TiSe2 contact to 1L SnO
functional: ML-r2SCAN+rVV10
unrelaxed work of adhesion: 0.24 J m⁻²

MgCu2SiTe4 (space group P4_2/mbc, tetragonal)
functional: ML-HSE06
estimated band gap: 1.34 eV

amorphous Ni15Hf11B74
functional: ML-r²SCAN
remark: a learned potential made the glass
ρ: 7.55 g/cm^3

HfSn3O8 (space group Immm), O migration by the vacancy mechanism, charge: -2, path: the easiest
functional: ML-r2SCAN on a learned potential's paths
migration energy ΔEm: 1.31 eV

film of Os(0001) on zinc blende-structured SiC(110)
functional: ML-r2SCAN+rVV10 with HSE06 band edges
n-type Schottky barrier: 0.76 eV

Cs7Si3CBr6N5 (space group P1, triclinic), N vacancy
functional: ML-HSE06
remark: further charges may be stable
charge-state transition level (0/+1) referenced to the VBM: 2.45 eV

titanium cobalt hydride (TiCoH3) (space group Cmcm, orthorhombic), (100) slab
functional: ML-r²SCAN
vacuum work function: 4.15 eV

amorphous Hf16Te24Se60
functional: ML-r2SCAN+rVV10
remark: a learned potential made the glass
formation energy: -0.48 eV per atom

LiNbO3 (space group P-1), neutral Li vacancy, Li-rich
functional: ML-r²SCAN
E_form: 5.82 eV

amorphous Si0.59B0.21Al0.2O1.197N0.399
functional: ML-r2SCAN with HSE06's shift
remark: a learned potential made the glass; this method failed a lab check
estimated Tauc optical gap: 5.72 eV

LaLuO3/KTa0.5Nb0.5O3 heterostructure, strained to LaInO3 (001)
functional: an ML model of a dielectric-dependent hybrid with spin–orbit coupling
remark: this method failed a lab check
Ec(second layer) - Ec(first layer): -3.66 eV

HgCdSi2As4 (space group Pc)
functional: ML-r²SCAN
estimated band gap: 0.72 eV

film of Sb(0001) on AlF3(10−10)
functional: ML-r2SCAN+rVV10 with HSE06 band edges
n-type Schottky barrier: 2.19 eV

amorphous (ZrO2)0.795(La2O3)0.151(Al2O3)0.054
functional: ML-r2SCAN+rVV10
remark: a learned potential made the glass
formation energy: -3.68 eV per atom

film of W(110) on TiC(001)
functional: ML-r2SCAN+rVV10
remark: this method failed a lab check
work of separation W_sep: 4.13 J m⁻²

Ti2V4H22C14N2O21 (space group P21/c)
functional: ML-r2SCAN+rVV10
heat of formation: -1.14 eV per atom

Lu3Y in contact with HfO2
functional: ML-r²SCAN
remark: a learned potential made the glass
unrelaxed W_sep: 4.24 J m⁻²

In2O3(100) with a Li3PO4(101) overlayer
functional: ML-r2SCAN+rVV10
remark: this method failed a lab check
work of separation W_sep: 1.36 J m⁻²

amorphous SiTiYOx (Si:Ti:Y = 92:5:3)
functional: ML-r²SCAN
remark: a learned potential made the glass
formation energy: -2.96 eV per atom

Au(110) contact to 1L PtS2
functional: ML-r2SCAN+rVV10 with HSE06 band edges
remark: this method failed a lab check
n-type Schottky barrier: 0.84 eV

amorphous Lu0.7Zr0.3O1.65 on GaN
functional: ML-r2SCAN with hybrid band edges
remark: a learned potential made the glass; this method failed a lab check
conduction band offset (insulator minus the semiconductor): 1.52 eV

Rh(001) on Ca-ended CaSnO3(010) (orthorhombic perovskite structure)
functional: ML-r2SCAN+rVV10
remark: this method failed a lab check
work of separation W_sep: 1.33 J m⁻²

LiNbSiO5 (space group C2/c)
functional: ML-r²SCAN
electron band mass: 1.43 mₑ

amorphous Sb72In19Hf9 oxide
functional: ML-r²SCAN
remark: a learned potential made the glass
static dielectric constant ε0: 15.2